Values estimated by a neural network for known or invented materials (not calculations)

| compound | symmetry | case | theory | remark | result |
|---|---|---|---|---|---|
| PtTe contact to 1L-BiOCl | - | - | ML-r2SCAN+rVV10 with HSE06 band edges | this method failed a lab check | electron barrier 0.15 eV |
| LiRu2Zn (311) | #225 | - | ML-r2SCAN meta-GGA | - | surface energy 1.52 J/m² |
| NdScGe2Te2Se4 | #10 | - | ML-HSE06 hybrid DFT | 4f levels left out | predicted band gap 1.02 eV |
| K (110)/PbF2 (111) | - | - | ML-r2SCAN+rVV10 with HSE06 band edges | - | electron barrier 0.90 eV |
| K2TiO3 | #62 | hydrogen interstitial | ML-r2SCAN+rVV10 with HSE06 band edges | further charges may be stable | transition level above valence band (+1/0) 3.69 eV |
| C6H16Au2Cl4N2 | #14 | - | ML-r2SCAN+rVV10 | - | mean electron effective mass 0.99 electron masses |
| MgW2O5 | #2 | - | ML-r2SCAN meta-GGA | - | static dielectric constant 15.3 |
| a-SiO2 covered by largely disordered AlBa | - | - | ML-r2SCAN meta-GGA | a learned potential made the glass; this method failed a lab check | effective work function 2.79 eV |